Surrogate-model predictions for possibly hypothetical materials

Task: estimate the ML-r²SCAN result for Hf2Pd9Ga (P4/mmm).
Answer: imaginary part of the dielectric constant due to interband transitions at 2 eV 37

Task: estimate the ML-r²SCAN result for Ti2Ni3Pt3 (Pmmm).
Answer: imaginary part of the dielectric constant due to interband transitions at 1.5 eV 49

Task: estimate the ML-r²SCAN result for Ti2RhSn2 (P4/mbm).
Answer: DOS(EF) 0.44 per eV per atom

Task: estimate the ML-r2SCAN+SOC result for K4RhSbCl12 (P4/mmm).
Answer: r2SCAN gap with SOC 0.4 eV

Q: What does ML-r²SCAN give for Zr2CuSi (Pmma)?
A: The C33 is 204 GPa.

Task: estimate the ML-r2SCAN+rVV10 result for the Al-terminated aluminum diboride (0001)–indium(101) interface (remark: this method failed a lab check).
Answer: work of adhesion (capped at twice the metal surface energy) 1.0 J m-2

Q: What does ML-r²SCAN give for LaInN3 (P-1)?
A: The estimated bandgap volume deformation potential αV is 0.1 eV.

Task: estimate the ML-r2SCAN and r2SCAN+rVV10 result for Sn4AsP7Se21S3 (P-1).
Answer: normal-incidence reflectivity from ε∞ 0.21

Q: What does ML-r2SCAN+SOC give for Sr2ZnSO6 (P21/c)?
A: The linear spin-splitting coefficient for holes is 0.000 eV Å.

Q: What does ML-r²SCAN give for Zr2GaZnC2 (P63/mmc)?
A: The electronic density of states at the Fermi level N(EF) is 0.29 per eV per atom.

Q: What does ML-r²SCAN give for yttrium tungstate (Pba2)?
A: The highest transverse thin-film piezoelectric coefficient e31,f is 0.19 C m⁻².

Q: What does ML-r2SCAN+rVV10 with HSE06 band edges give for Fm-3m CaS(100) on Pnma Sr3SiO(100)?
A: The conduction band offset (film relative to the substrate) is -0.4 eV.

Task: estimate the ML-r²SCAN result for LaLiSe2 (P212121).
Answer: E_bind of the hole polaron 64 meV

Task: estimate the ML-r²SCAN result for Ga2Ir3Si (Cmmm).
Answer: Fermi-surface rms average of vF 9 ×10⁵ m/s

Task: estimate the ML-r²SCAN result for CaVCdPt3Au5 (I-4m2).
Answer: volume-normalised absorption cross-section of a small spherical particle in water over 700–1350 nm 4.3 μm²/μm³

Task: estimate the ML-r²SCAN result for Ni3PtZn4 (Pm).
Answer: interband ε2 averaged over 800–2500 nm 32

Task: estimate the ML-r2SCAN+rVV10 result for Co2SeS (P4mm).
Answer: F_vib(200 K) 20 meV per atom

Q: What does ML-r²SCAN give for Sr2Mg3InIr3Rh (I4/mmm)?
A: The bare conduction-electron plasma energy Ep is 3.5 eV.

Task: estimate the ML-r2SCAN with HSE06 band edges result for a Be monovacancy (V_Be) in Mg3Be6Al2Se12 (P-42m) (optimal growth conditions for forming the defect) (remark: further charges may be stable).
Answer: defect formation energy ΔHD,q (q = -1, EF = EV) 2.6 eV

Q: What does ML-r2SCAN+rVV10 give for Ag2ZnSnTe3Se (Cm)?
A: The net magnetic moment μ is 0.00 μ_B/atom.

Q: What does ML-r2SCAN+rVV10 give for C2H8BrN (C2/c)?
A: The C33 is 22 GPa.

Q: What does ML-r²SCAN give for Ce2HfTiP5 (C222)?
A: The imaginary part of the dielectric constant due to interband transitions at 1.25 eV is 17.

Task: estimate the ML-r²SCAN result for Li4Mg3ZnH12N8 (P-1).
Answer: energy separation to the next conduction band 1.6 eV

Task: estimate the ML-r2SCAN with HSE06's shift result for amorphous Ga73Bi27 oxide (remark: a learned potential made the glass; this method failed a lab check).
Answer: refractive index at a wavelength of 633 nm 2.05